formula	method	remark	interfacial work of separation [J/m²]
film of NiSb2 (010) on RuO2 (100), lattice match 2	ML-r2SCAN+rVV10	this method failed a lab check	1.3
Fm-3m LaH2(110) on P213 PdGa(100)	ML-r2SCAN+rVV10	this method failed a lab check	1.8
film of NbSb2 (20-1) on TiGe2 (010)	ML-r2SCAN+rVV10	this method failed a lab check	1.6
film of LaFeO3 (110) on CdF2 (110)	ML-r2SCAN+rVV10	this method failed a lab check	1.6
P21/m Bi2In4S9(100) on Ia-3 Gd2O3(110)	ML-r2SCAN+rVV10	this method failed a lab check	0.7
film of Sc2Se3 (001) on MgI2 (0001)	ML-r2SCAN+rVV10	this method failed a lab check	0.2
film of ScRh3 (111) on YScO3 (100)	ML-r2SCAN+rVV10	this method failed a lab check	2.1
film of As (0001) on Si2N2O (100), lattice match 2	ML-r2SCAN+rVV10	this method failed a lab check	1.1
film of FeAl3Si2 (001) on ZrGeTe4 (010)	ML-r2SCAN+rVV10	this method failed a lab check	1.1
film of t-ZrO2 (001) on NiSi (011)	ML-r2SCAN+rVV10	this method failed a lab check	1.5
film of LaRh (010) on Sr2ZnN2 (110)	ML-r2SCAN+rVV10	this method failed a lab check	1.1
film of IrO2 (100) on SrSe (100)	ML-r2SCAN+rVV10	this method failed a lab check	1.3
P63/mmc Ti(10-11) on Fd-3m La2Sn2O7(100)	ML-r2SCAN+rVV10	this method failed a lab check	4.7
film of PbBrF (001) on ScAuSn (110)	ML-r2SCAN+rVV10	this method failed a lab check	0.6
F-43m ZnS(110) on R-3c Cr2O3(01-12)	ML-r2SCAN+rVV10	this method failed a lab check	0.7
film of Ta2AlC (0001) on CuAlS2 (101), lattice match 2	ML-r2SCAN+rVV10	this method failed a lab check	2.5